Q: What does ML-r²SCAN+rVV10 give for amorphous Co69N20B11 at 2.525 g/cm³ (remark: a learned potential made the glass)?
A: The formation energy is 0.2 eV/atom.

Task: estimate the ML-DFT (r2SCAN) result for HfZrAg2Ge4 (No. 99).
Answer: estimated band gap 0.0 eV